## Y6Cs5Se [C2/m]
ML-r²SCAN+rVV10 results
predicted E<sub>gap</sub>: 0.00 eV

## Ba<sub>6</sub>Sr<sub>4</sub>In<sub>5</sub>Ag<sub>15</sub>Ge<sub>20</sub> [No. 8]
ML-r²SCAN results
predicted E<sub>gap</sub>: 0.00 eV

## Li<sub>2</sub>LaPrTe<sub>2</sub>S<sub>2</sub> [No. 123]
ML-r²SCAN+rVV10 results
remark: 4f levels left out
predicted E<sub>gap</sub>: 0.90 eV

## C<sub>8</sub>H<sub>7</sub>NO<sub>2</sub>S [No. 14]
ML-r²SCAN+rVV10 results
predicted E<sub>gap</sub>: 3.12 eV